Values estimated by a neural network (not first-principles results).

Sr3Co2 in P4/mbm
functional: ML-r²SCAN
formation energy with spin-orbit coupling: 0.16 eV/atom